{"formula": "amorphous Sb6Te5Se89", "xc": "ML-HSE06", "remark": "a learned potential made the glass", "estimated electronic band gap ignoring tail states [eV]": 1.9}
{"formula": "Bi3TaS7", "sg": "P-1", "xc": "ML-r2SCAN", "mh [m₀]": 1.1}
{"formula": "FeIn2", "sg": "Fm-3m", "case": "In and Fe on each other's sites, charge: 0", "xc": "ML-r2SCAN", "E_f (close antisite pair) [eV]": 1.3}
{"formula": "SrLaAsS", "sg": "R3m", "xc": "ML-HSE06, on the structure from r2SCAN+rVV10", "high-frequency dielectric constant (HSE06)": 7.4}
{"formula": "12R-Cs2NaCrF6", "case": "(01-12)-oriented surface, from the bulk band edges", "xc": "ML-r2SCAN+U", "ionization potential [eV]": 4.9}
{"formula": "Ag3BiTe4", "sg": "Pmn21, orthorhombic", "case": "(0 1 0)-oriented surface", "xc": "ML-r2SCAN", "work function Φ [eV]": 5.3}
{"formula": "Lu3Ge3N5", "sg": "Cm, monoclinic", "xc": "ML-r2SCAN", "estimated band-gap energy [eV]": 0.2}
{"formula": "Te in Cu at 500 K", "xc": "ML-r2SCAN", "Gibbs free energy of grain boundary segregation [eV]": -1.0}